Ac2NiO4 in P4/nmm by ML-r2SCAN+U -> maximum local moment m_max 1.64 μ_B
Ta3Ti14Al15Mo2 in I41/acd by ML-r²SCAN -> vt 3.86 km/s
C26H16N8O4 in P-1 by ML-r2SCAN + spin-orbit coupling -> r2SCAN band gap with spin-orbit coupling 1.82 eV
Y3Mn2B2TeN2 in I4/mmm by ML-r²SCAN -> imaginary part of the dielectric constant due to interband transitions at 2 eV 10.7
GeThTe3 in Cmcm by ML-r2SCAN+rVV10 -> frequency of the highest longitudinal optical (LO) mode at the Γ point 186 cm^-1
Fe6Pd2N in Fm-3m by ML-r²SCAN -> saturation magnetization 1.921 T
Lu6Al2C in Fm-3m by ML-r²SCAN -> K/μ 1.38
KMn2Fe2Ge4O15 in Imm2 by ML-r2SCAN+U -> energy advantage of parallel spin alignment over the best alternative arrangement -42 meV per magnetic atom